| formula | symmetry | method | average lattice thermal conductivity κ_L at 300 K without isotope scattering (Boltzmann transport equation, r2SCAN) [W/(m K)] |
|---|---|---|---|
| MnAcFrSe3 | P213 | ML-r2SCAN | 0.60 |